Estimates, from a fitted model

For each compound: ML-estimated volume per atom V₀ [Å³ per atom]; ML-estimated enthalpy of formation [eV/atom]
Si8H8Cu3Rb2O16 | 13.89, -2.0
Ca1.9Mg0.1InTiSi2O9F | 12.01, -3.1
Rb0.97Na0.03H | 27.3, -0.27
orthorhombic MnNiCuO4 (Cmcm, orthorhombic) | 10.08, -1.4
RbPH6 | 14.30, -0.11
CsAuBr4 | 35.5, -0.9
KSr4SeO3F9 | 15.36, -3.2
Ca2AlSbO6 | 10.97, -2.9